{"compound": "Mg₂CoF₆", "space_group": "No. 162", "method": "ML-r2SCAN", "average electron effective mass [m_e]": 48}
{"compound": "Sr4CrReTeRhO12", "space_group": "C2/c", "method": "ML-r2SCAN+U", "average electron effective mass [m_e]": 2.66}
{"compound": "Tl₂ZnGeS₄", "space_group": "No. 111", "method": "ML-r2SCAN", "average electron effective mass [m_e]": 0.39}
{"compound": "NaOsBr₅", "space_group": "No. 15", "method": "ML-r2SCAN+rVV10", "average electron effective mass [m_e]": 7.1}